# ML estimates for real and hypothetical materials (not calculations)

crystal; symmetry; functional; formation energy [eV per atom]
YAg2As2; P-6m2; ML-DFT (r2SCAN); -0.56